Surrogate-model predictions

a B2 VTc(111)/tetragonal Fe₂B(001) junction was studied in ML-predicted r2SCAN+rVV10, where its interface separation energy equals 4.97 J m-2.

a tetragonal ZrSiS(001)/fcc Cu(110) junction was studied in ML-predicted r2SCAN+rVV10, where its interface separation energy equals 1.48 J m-2.

Within ML-predicted r2SCAN+rVV10, Y(0001)/corundum-structured Al₂O₃(0001) (remark: this method failed a lab check: a work of adhesion's change between two substrates) is found to have a work of interfacial separation per unit area of 2.07 J m-2.

Within ML-predicted r2SCAN+rVV10, R-3m Pt3Te4(0001) on I222 Ag2BaSnS4(010) (remark: this method failed a lab check: work of separation) is found to have an interface separation energy of 0.34 J m-2.